amorphous SiO2/HfO2 with an oxide layer of 75% Sc and 25% Ta; ML-r2SCAN (remark: a learned potential made the glass; this method failed a lab check; the HfO2 is largely crystalline); threshold voltage shift: -0.100 V
GaSb0.8125P0.1875/AlP0.75As0.25 interface, (001) orientation, at the in-plane lattice constant of In0.5Al0.5As; ML-HSE06 + spin-orbit coupling (remark: this method failed a lab check); valence-band offset (GaP0.1875Sb0.8125 minus AlAs0.25P0.75): 1.22 eV
amorphous Ge14Si18Te25As43; ML-r²SCAN+D3 (remark: a learned potential made the glass); predicted Eg excluding tail states: 1.26 eV
Ti2AlSn3 intermetallic (space group Amm2, orthorhombic); ML-r2SCAN; predicted E_gap: 0.00 eV
ordered Sn1.5Ge0.5O3 (space group R3, rhombohedral); ML-DD-RSH-CAM with spin-orbit coupling; predicted E_gap: 3.69 eV
Ru4AuGa2In intermetallic (space group Pmm2, orthorhombic), (001) slab; ML-RPBE; DFT-RPBE OH adsorption energy: 0.66 eV
ordered Ba0.25Ca0.75O (space group Pm-3m, cubic); ML-r²SCAN+rVV10, without spin-orbit coupling, over all directions; electron effective mass m*: 0.57 mₑ
(010) Cs3KAg2BiSb3 surface (space group Pmn21, orthorhombic); ML-r²SCAN+rVV10; E_vac − E_VBM: 2.22 eV
(010) Li2MgSiS4 surface (space group Pc, monoclinic); ML-r²SCAN+rVV10; surface energy: 0.50 J m⁻²
ThCu4Bi7 intermetallic (space group P21/m, monoclinic), (100) slab; ML-r²SCAN+rVV10; work function: 4.15 eV
BaAuIn2 intermetallic (space group Cmcm, orthorhombic); ML-r2SCAN; shear modulus: 21.1 GPa
SrIrGa3 intermetallic (space group Cmcm, orthorhombic); ML-HSE06; predicted E_gap: 0.00 eV
AlIn2SbSe4 (space group R3m), (11-20) surface; ML-r2SCAN; surface energy: 0.24 J m⁻²
CsVTeO6 (space group P-1, triclinic); ML-r²SCAN+U and HSE06; ε∞: 3.66
Ag2BiScSe4 (space group P2/m), neutral Bi vacancy, Bi-rich; ML-r²SCAN+rVV10; E_form: 1.70 eV
β-Al0.5In0.5GaO3/β-Al1.5Ga0.5O3 on β-In0.25Ga1.75O3(010); an ML model of a dielectric-dependent hybrid + spin-orbit coupling (remark: this method failed a lab check); valence-band offset (β-Al0.5In0.5GaO3 minus β-Al1.5Ga0.5O3): 0.32 eV